# Estimates from a network trained on simulations

When Cr2Sb3As3O12 [Cm] is calculated with ML-r2SCAN meta-GGA, the E_coh per atom is 4.40 eV/atom.

When rhombohedral Cu₆SiGe₂As₃ [R3m] is calculated with ML-r2SCAN meta-GGA, the E_coh per atom is 3.65 eV/atom.